Estimates from a network trained on simulations for known or invented materials

OI2 [P-3m1]; ML-DFT-HSE06; ε_∞: 6.7
Ba2MgTi3O9 [P4/mmm]; ML-DFT-HSE06; estimated band gap: 3.1 eV
Be10AlFe3Co2Cu4 [Cm], (131) surface; ML-DFT-r2SCAN; work function Φ: 4.8 eV
film of I4/mmm Sr4P2O(001) on Pnma TlF3(010); ML-r2SCAN+rVV10 with HSE06 band edges; VBO (Sr4P2O relative to TlF3): 3.7 eV
interface of BaTiO3 with LaxBi1−xScO3 (x = 0.5) on a (001) BaSnO3 substrate; an ML model of a dielectric-dependent hybrid + spin-orbit coupling (remark: this method failed a lab check); CBO (La0.5Bi0.5ScO3 relative to BaTiO3): 1.3 eV
interface of β-AlInxGa1−xO3 (x = 0.5) with β-(AlxGa1−x)2O3 (x = 0.75) on a (010) β-Al0.75Ga1.25O3 substrate; an ML model of a dielectric-dependent hybrid + spin-orbit coupling (remark: this method failed a lab check); CBO (β-Al1.5Ga0.5O3 relative to β-AlIn0.5Ga0.5O3): 1.6 eV
BaFeRuGe2 [I-4m2]; ML-DFT-r2SCAN; ħω_p: 1.9 eV
Al72PoO71N24 [Cm]; ML-DFT-HSE06; estimated band gap: 3.2 eV
YSc2N3 [P-3m1], C(N) center; ML-DFT-HSE06 (remark: further charges may be stable); E(0/1−) - E_VBM: 0.4 eV
La10O10SSe4 [P-3m1], (01-15) slab; ML-DFT-r2SCAN; VBM depth below vacuum: 4.3 eV
TaIr on BeTe(001); ML-r2SCAN with HSE06 band edges (remark: this method failed a lab check); n-type SBH: 2.0 eV
Sc3Ga9SnO19 [P21/c], scandium–gallium anti-site defect pair, charge: 0; ML-DFT-r2SCAN; energy required to interchange two atoms on nearby lattice sites: 0.1 eV